Source of all values: a machine-learned model estimating the named method's output, not calculations or measurements. Some random noise has been added.

Modelling Ca on Zn's site next to interstitial B in InGaZnO4 (P2/m, an ordered alloy) with ML-estimated HSE06, one finds that the binding energy (positive means attraction) for neutral defects is 0.3 eV.
The binding energy (positive if they attract) (between neutral defects) for a Na interstitial neighboring a Cl interstitial in zincblende gallium phosphide, according to ML-estimated HSE06, is 1.8 eV.
Within the ML-estimated HSE06 approximation, the Eb (neutral defects, positive means attraction) for a defect pair of a substitutional Mg impurity at the B site and Sc at an interstitial site (Mg_B–Sc_i) in cubic BAs takes the value 2.9 eV.
The binding energy (positive if they attract) (between neutral defects) obtained with ML-estimated HSE06 for Cl on O's site next to interstitial Cr in ZrSiO4 (I41/amd) is -0.32 eV.
The ML-estimated HSE06 data give the Eb for neutral pair from neutral constituents (energy released on pairing) for H at the O position complexed with a Ru interstitial defect in cuprite (copper(I) oxide) as 1.92 eV.
The ML-estimated HSE06 functional places the binding energy (positive if they attract) (between neutral defects) for a defect pair of a vanadium dopant on a Ga site and a Zn dopant on a Ga site in monoclinic Ga$_{2}$O$_{3}$ at 3.80 eV.
For a vacancy–Fe defect pair (VGe–FeGe) in α-quartz germanium(IV) oxide (P3121), we find the ML-estimated HSE06 binding energy (positive if they attract) (between neutral defects) to be 3.37 eV.
ML-estimated HSE06 predicts the binding energy of the complex for neutral defects (isolated defects minus complex) for the sodium interstitial paired with a fluorine vacancy in fluorite CaF2 to be 2.12 eV.
The predicted E$_{bind}$ for neutral defects (isolated defects minus complex) for Be on B's site next to Mg on B's site in BN (F-43m), using ML-estimated HSE06, is 1.1 eV.
This section concerns the (Hf_i + V_Al) complex in B3 aluminum arsenide, whose association energy (positive = bound) for neutral pair from neutral constituents in ML-estimated HSE06 is 5.10 eV.
For Cl on the S site next to interstitial Cl in 2H-tungsten(IV) sulfide, we find the ML-estimated HSE06 binding energy (positive if they attract) (between neutral defects) to be about 1.5 eV.
Using ML-estimated HSE06, we find that the binding energy (positive if they attract) (between neutral defects) for the lanthanum-hafnium pair (La_{Sn}–Hf_{Sn}) in α-SnO is -0.05 eV.
In this work, the complex binding energy (energy cost of separating the pair) for neutral pair from neutral constituents for Fe on Ga's site next to interstitial Na in InGaZnO4 (P2/m, an ordered alloy) at the ML-estimated HSE06 level is about 0.63 eV.
If you need the E_bind (energy released on pairing) for neutral pair from neutral constituents for Br on N's site next to interstitial Pt in wurtzite GaN (P63mc), ML-estimated HSE06 gives 1.1 eV.
